Estimated by a model fitted to DFT

At the surrogate HSE06 level, an Al_O-F_O pair in theta-Al2O3 shows an association energy (positive if bound) for Al_O⁻ + F_O⁻ ⇌ (Al_O-F_O)²⁻ of 1.21 eV.

At the surrogate HSE06 level, a S_Si-Mn_i pair in diamond cubic Si [No. 227] shows an association energy (positive if bound) for E_F at the CBM of 1.5 eV.

At the ML-estimated HSE06 level, an Ag_In-Sc_Zn pair in monoclinic ZnGaInO4 [No. 10] (chemically ordered alloy) (remark: shallow levels aren't counted) shows a (2+/+) double donor level above the valence band of 0.03 eV.

At the estimated HSE06 level, a F_O-Fe_Sc pair in bixbyite Sc2O3 shows an association energy (positive if bound) for F_O⁺ + Fe_Sc⁻ ⇌ (F_O-Fe_Sc)⁰ of 0.59 eV.

At the estimated HSE06 level, a Mg_Ti-Se_O pair in anatase TiO2 [No. 141] (remark: shallow levels aren't counted) shows a (2+/0) transition level above the valence band of 1.92 eV.

At the ML-estimated r2SCAN level, As migration by the vacancy mechanism in HfO2 [Pca21] (polar orthorhombic, on O's site, paired with a vacancy of O, charge -1) shows a migration barrier of 3.32 eV.

At the ML-estimated HSE06 level, a F_O-Mg_Cu pair in cuprite Cu2O shows an association energy (positive if bound) for E_F at the VBM of -0.78 eV.

According to ML-HSE06, an As_O-Mg_Y pair in cubic Y2O3 (remark: shallow levels aren't counted) has a (+/0) donor level above the valence band of 2.49 eV.

At the ML-predicted HSE06 level, an Al_Si-W_Si pair in zinc-blende SiC shows an association energy (positive if bound) for Al_Si⁻ + W_Si⁺ ⇌ (Al_Si-W_Si)⁰ of 0.58 eV.

According to ML-HSE06, an Y_Ga-Fe_i pair in wurtzite GaN (remark: shallow levels aren't counted) has a (2+/+) double donor level below the conduction band of 2.27 eV.

According to estimated HSE06, a Ga_Zr-Se_O pair in monoclinic ZrO2 (remark: shallow levels aren't counted) has a (5+/3+) transition level above the valence band of 0.58 eV.

According to ML-predicted HSE06, an Ag_Zn-Mo_Zn pair in B4 ZnO has an association energy (positive if bound) for neutral defects of 2.02 eV.